A fitted model's guesses for possibly hypothetical materials (not calculations):

We ran ML-DFT-r2SCAN on a neutral Mo vacancy in Bi4MoWO12 (Pca21) (Mo-rich) and found that its E_f is 11.5 eV.
When W12SiB35 (P1) is calculated with ML-DFT-r2SCAN, the orientation-averaged linear expansion coefficient α(300 K) is 4 ppm/°C.
We ran ML-DFT-r2SCAN on a-HfSiO₄ with an YSb overlayer (remark: a learned potential made the glass) and found that its ideal work of separation with unrelaxed surfaces is 1.3 J m-2.
We ran ML-DFT-r2SCAN on NiAl on GaP(001) and found that its interfacial energy σ is 1.3 J m-2.
When the interface of NaSbO₃ with PbSnO₃ grown on GdScO₃(001) is calculated with an ML model of a dielectric-dependent hybrid with spin–orbit coupling (remark: this method failed a lab check), the valence band lineup (NaSbO₃ measured from PbSnO₃) is -1.2 eV.
When TiS₃ (001) with a BiOF (001) overlayer is calculated with ML-r²SCAN+rVV10 with HSE06 band edges, the valence band lineup (BiOF measured from TiS₃) is -1.6 eV.
We ran ML-DFT-r2SCAN on CaCu2Sn6O11F15 (Pm) and found that its effective mass (holes) is 9 m_e.
We ran ML-r²SCAN+rVV10 on a (102)-oriented surface of tetragonal Mg₂HgCdTe₄ (I4̄2m) and found that its specific surface energy is 0.4 J m-2.
We ran ML-DFT-r2SCAN on trigonal CaMg₈B₁₂O₃ (P3m1) and found that its orientation-averaged linear expansion coefficient α(300 K) is 9 ppm/°C.
When orthorhombic Ta₄Rh₂C₅ (Pmm2) is calculated with ML-DFT-r2SCAN, the Drude plasma frequency is 3.6 eV.
When monoclinic Tl₂Ag₂NpSe₄ (C2/m) is calculated with ML-r²SCAN+rVV10, the estimated energy gap is 0.7 eV.
When migration of the Be interstitial in chalcopyrite BeGeAs₂ (ion charge: 2, path: the easiest) is calculated with ML-HSE06 on a learned potential's paths, the activation barrier for hopping is 0.4 eV.